* a-Sn0.64B0.23Sr0.13O1.76: ML-DFT (r2SCAN) (remark: a learned potential made the glass) ε(0) 12